A fitted model's guesses for real and hypothetical materials (not simulated directly)

Q: What does ML-r2SCAN meta-GGA give for Ag6InSn (P4/mmm)?
A: The L* value is 91.0.